Approximate values from a learned model for materials that may not exist (not first-principles results):

Calculations on a bilayer of SrBi₂O₄ with ML-r2SCAN+rVV10 (remark: this method failed a lab check) yield an interlayer separation energy of 0.353 J m-2.